Compound	Space group	System	Theory	Remark	Acceptor ionization energy (0/-1) [eV]
BeSnP2	I-42d	Cr on Sn's site	ML-HSE	further charges may be stable	0.63
B3 MgS	-	lithium dopant on a magnesium site (Li_{Mg})	ML-r2SCAN with HSE06 band edges	further charges may be stable	1.43